cubic potassium chloride (100)/tetragonal platinum(II) sulfide (101) interface by ML-r²SCAN+rVV10 with HSE06 band edges → hole barrier from KCl into PtS -3.04 eV
monoclinic AlWO4 (20-1)/cubic carbon (100) interface by ML-r²SCAN+rVV10 with HSE06 band edges → hole barrier from AlWO4 into C -0.33 eV
R-3m RbSmO2(10-14) on Immm Sr2PdO3(001) by ML-r²SCAN+rVV10 with HSE06 band edges (remark: 4f levels left out) → hole barrier from RbSmO2 into Sr2PdO3 -0.87 eV
Fm-3m LiBr(110) on Pm-3m SrTiO3(100) by ML-r²SCAN+rVV10 with HSE06 band edges → hole barrier from LiBr into SrTiO3 0.82 eV
orthorhombic strontium stannate (001)/cubic lead sulfide (100) interface by ML-r²SCAN+rVV10 with HSE06 band edges → hole barrier from SrSnO3 into PbS -2.97 eV
P4/nmm SnO(001) on P4mm BaTiO3(100) by ML-r²SCAN+rVV10 with HSE06 band edges → hole barrier from SnO into BaTiO3 2.35 eV
Pnma GeSe(001) on I-42m Zr3GeO8(001) by ML-r²SCAN+rVV10 with HSE06 band edges → hole barrier from GeSe into Zr3GeO8 3.62 eV
Pnnm CaCl2(010) on Pm-3m Mg3NF3(100) by ML-r²SCAN+rVV10 with HSE06 band edges → hole barrier from CaCl2 into Mg3NF3 -1.43 eV